Provenance: each value below was estimated by a machine-learned model emulating the named method, and none was calculated or measured. Some random noise has been added.

Going by surrogate hybrid DFT (HSE06), the full dissociation energy (cost of separating the cluster into a vacancy and individual dopants, all neutral) for the vacancy-dopant cluster AlBi3V in silicon-I should be 6.7 eV.
Using surrogate DFT (r2SCAN), we find that the minimum segregation energy (interface minus semiconductor interior, at the most favourable site) for scandium at an interstitial site where Zr meets Si(111) (remark: an idealized interface) is -2.79 eV.
The entry for the Ptᵢ-Bᵢ complex in silicon (Si) records the surrogate hybrid DFT (HSE06) Eb (neutral defects, positive means attraction) as 1.4 eV.
With surrogate hybrid DFT (HSE06), the binding energy Eb (neutral pair from neutral constituents, positive if bound) for a Ru_i-B_i pair in Ge is 2.0 eV.
Checked the surrogate hybrid DFT (HSE06) binding energy (positive if they attract) (between neutral defects) for Ga on Mg's site next to Zn on Mg's site in MgO (Fm-3m) and got 1.0 eV.
The surrogate DFT (r2SCAN) data give the work of separation after relaxation for the TiAl(101)/Hf-terminated SrHfO<sub>3</sub>(010) interface with a sheet density of 1.1e15 aluminum atoms per cm² (remark: not checked against measurements) as 0.72 J m⁻².
The predicted interfacial dopant segregation energy for substitutional indium sitting between the Au film and the Ge(110) surface (remark: an idealized interface), using surrogate DFT (r2SCAN), is about -1.29 eV.
Method: surrogate hybrid DFT (HSE06); property: association energy (isolated defects minus complex) for neutral defects; structure: Mg on Ge's site next to Zr on Ge's site in zinc-blende SiGe (F-43m, an ordered alloy); value: 1.5 eV.
For an interface between ScP (relaxed from COD 2310238) and Si(100) containing zinc on the Si sublattice (remark: an idealized interface), surrogate DFT (r2SCAN) gives the bulk-to-interface segregation energy as -2.16 eV.
Surrogate hybrid DFT (HSE06) predicts the binding energy (positive if they attract) (between neutral defects) for Mn at an interstitial site neighboring Hf at an interstitial site in rutile (TiO2) to be about -0.96 eV.
The surrogate DFT (r2SCAN) value of the segregation energy (final minus initial energy as the dopant leaves the semiconductor interior for the best interface site) for an interface between YPb<sub>2</sub> and Si(111) containing indium substituting for Si (remark: an idealized interface) is about -1.05 eV.
We consider Pd on Si's site next to S on O's site in HfSiO4 (I41/amd), for which the surrogate hybrid DFT (HSE06) E<sub>bind</sub> (neutral defects, positive = bound) is 2.40 eV.
Surrogate hybrid DFT (HSE06) pair binding energy (neutral charge states, negative if unbound) for the yttrium-on-W substitution adjacent to an empty S lattice site in 1L WS<sub>2</sub>: 0.92 eV.
[surrogate DFT (r2SCAN)] The segregation energy (negative when the best interface site is more stable than a site inside the semiconductor) for the V<sub>4</sub>As<sub>3</sub> (relaxed from COD 1527137)/Si(111) heterointerface hosting cobalt at an interstitial site (remark: an idealized interface) is -2.3 eV.
With exchange and correlation described by surrogate hybrid DFT (HSE06), the binding energy (positive if they attract) (between neutral defects) for interstitial Hf next to interstitial Na in zinc-blende SiGe (F-43m, an ordered alloy) is about 0.9 eV.
